Machine-learning estimates, not calculations

{"compound": "indium gallium zinc oxide", "space_group": "P2/m, No. 10", "system": "Sn_In-Ca_Zn pair, atomically ordered alloy", "method": "surrogate hybrid DFT (HSE06)", "E_bind (isolated defects minus complex) for Ca_Zn (q = 0) + Sn_In (q = +1) ⇌ (Ca_Zn-Sn_In) (q = +1) [eV]": 0.03}
{"compound": "cubic Y2O3", "space_group": "Ia-3", "system": "S on O's site next to Si on O's site", "method": "ML-hybrid DFT (HSE06)", "E_bind (isolated defects minus complex) for S_O (q = 0) + Si_O (q = +4) ⇌ (S_O-Si_O) (q = +4) [eV]": 1.3}
{"compound": "2H-tungsten(IV) sulfide", "space_group": "P6_3/mmc, No. 194", "system": "Mn_W-La_W pair", "method": "ML-predicted hybrid DFT (HSE06)", "remark": "shallow levels aren't counted", "(0/-1) level relative to the valence band maximum [eV]": 0.57}
{"compound": "zinc-blende ZnSe", "space_group": "F-43m", "system": "Be on Zn's site next to Y on Zn's site", "method": "estimated hybrid DFT (HSE06)", "E_bind (isolated defects minus complex) for Be_Zn (q = 0) + Y_Zn (q = +1) ⇌ (Be_Zn-Y_Zn) (q = +1) [eV]": 0.16}
{"compound": "molybdenite (moly disulfide)", "space_group": "P6_3/mmc, No. 194", "system": "Be_i-Ta_Mo pair", "method": "estimated hybrid DFT (HSE06)", "remark": "shallow levels aren't counted", "(+1/0) level relative to the valence band maximum [eV]": 1.39}
{"compound": "GaN", "space_group": "P63mc", "system": "H migration by the interstitial mechanism, wurtzite, charge -1", "method": "ML-predicted hybrid DFT (HSE06)", "migration barrier [eV]": 1.67}
{"compound": "tin(II) oxide", "space_group": "P4/nmm, No. 129", "system": "vanadium interstitial migration, tetragonal, q = +2", "method": "surrogate hybrid DFT (HSE06)", "migration barrier [eV]": 1.08}
{"compound": "monoclinic zirconium(IV) oxide", "system": "Y_Zr-Re_Zr pair", "method": "ML-hybrid DFT (HSE06)", "E_bind (isolated defects minus complex) for Re_Zr (q = +3) + Y_Zr (q = -1) ⇌ (Re_Zr-Y_Zr) (q = +2) [eV]": 0.71}
{"compound": "cubic boron monoarsenide", "system": "V_As-Sn_B pair", "method": "ML-predicted hybrid DFT (HSE06)", "remark": "shallow levels aren't counted", "(+2/+1) level relative to the valence band maximum [eV]": 0.14}
{"compound": "4H-carborundum", "space_group": "P6_3mc, No. 186", "system": "Bi_C-As_Si pair", "method": "ML-hybrid DFT (HSE06)", "E_bind (isolated defects minus complex) for As_Si (q = +1) + Bi_C (q = +1) ⇌ (As_Si-Bi_C) (q = +2) [eV]": -0.39}
{"compound": "antiferrodistortive strontium titanium trioxide", "system": "Si_Ti-As_O pair", "method": "ML-hybrid DFT (HSE06)", "remark": "shallow levels aren't counted", "(+7/+5) level relative to the valence band maximum [eV]": 0.77}
{"compound": "theta-aluminum(III) oxide", "space_group": "C2/m, No. 12", "system": "Cr_i-Ga_Al pair", "method": "ML-estimated hybrid DFT (HSE06)", "E_bind (isolated defects minus complex) for Ga_Al (q = 0) + Cr_i (q = +3) ⇌ (Ga_Al-Cr_i) (q = +3) [eV]": -0.01}
{"compound": "beta-gallium sesquioxide", "system": "Mn_i-V_O pair", "method": "ML-estimated hybrid DFT (HSE06)", "E_bind (isolated defects minus complex) for V_O (q = +2) + Mn_i (q = +2) ⇌ (V_O-Mn_i) (q = +4) [eV]": -1.08}
{"compound": "monoclinic HfO2", "space_group": "P21/c", "system": "Be on Hf's site next to Lu on Hf's site", "method": "ML-hybrid DFT (HSE06)", "E_bind (isolated defects minus complex) for Be_Hf (q = +1) + Lu_Hf (q = -1) ⇌ (Be_Hf-Lu_Hf) (q = 0) [eV]": 1.1}
{"compound": "aluminium nitride", "system": "Fe_Al-Fe_Al pair", "method": "ML-hybrid DFT (HSE06)", "E_bind (isolated defects minus complex) for neutral pair from neutral constituents [eV]": 0.2}
{"compound": "cubic diamond (carbon)", "system": "F_i-Cr_i pair", "method": "ML-hybrid DFT (HSE06)", "remark": "shallow levels aren't counted", "(0/-1) level relative to the valence band maximum [eV]": 4.94}
{"compound": "zinc monoxide", "system": "Zn_i-Nb_Zn pair", "method": "estimated hybrid DFT (HSE06)", "E_bind (isolated defects minus complex) for Nb_Zn (q = +3) + Zn_i (q = +2) ⇌ (Nb_Zn-Zn_i) (q = +5) [eV]": -2.25}
{"compound": "HfSiO4", "space_group": "I41/amd", "system": "W migration by the interstitial mechanism, zircon-type, charge +1", "method": "estimated DFT (r2SCAN)", "migration barrier [eV]": 1.03}
{"compound": "gallium monoarsenide", "system": "Na_i-V_Ga pair", "method": "surrogate hybrid DFT (HSE06)", "remark": "shallow levels aren't counted", "(-1/-2) level relative to the valence band maximum [eV]": 0.15}
{"compound": "anatase titanium(IV) oxide", "system": "La_Ti-Ga_O pair", "method": "estimated hybrid DFT (HSE06)", "remark": "shallow levels aren't counted", "(0/-1) level relative to the valence band maximum [eV]": 2.96}
{"compound": "hafnium zirconate", "space_group": "Pc, No. 7", "system": "Zn_Hf-Sc_Hf pair, atomically ordered alloy", "method": "ML-predicted hybrid DFT (HSE06)", "remark": "shallow levels aren't counted", "(-1/-3) level relative to the valence band maximum [eV]": 1.49}
{"compound": "InGaAs2", "space_group": "P-4m2, No. 115", "system": "bismuth interstitial migration, ordered zinc-blende, q = +1", "method": "ML-DFT (r2SCAN)", "migration barrier [eV]": 0.78}
{"compound": "cadmium(II) telluride", "system": "carbon interstitial migration, q = +4", "method": "ML-predicted hybrid DFT (HSE06)", "migration barrier [eV]": 1.24}
{"compound": "α-quartz germanium(IV) oxide", "system": "S_O-Be_Ge pair", "method": "estimated hybrid DFT (HSE06)", "remark": "shallow levels aren't counted", "(+3/+2) level's depth below the conduction band minimum [eV]": 4.66}